Surrogate-model predictions

Na on Al's site next to P on Al's site in wurtzite AlN was studied in ML-estimated HSE06 (remark: shallow levels aren't counted), where its transition level above valence band (+1/0) equals 0.93 eV.

Substitutional Y on the Ge site adjacent to the S_O substitutional defect in α-quartz GeO2 in P3121 was studied in surrogate HSE06 (remark: shallow levels aren't counted), where its +3/+1 charge-state transition energy above the VBM equals 1.51 eV.

A nearest-neighbor pair of a Mn atom at an interstitial site and a Ga vacancy in hexagonal GaN was studied in surrogate HSE06 (remark: shallow levels aren't counted), where its +1/0 charge-state transition energy above the VBM equals 1.18 eV.

Sc(i)^+3 in Si (diamond-cubic) was studied in ML-HSE06, where its rate-limiting migration barrier equals 1.48 eV.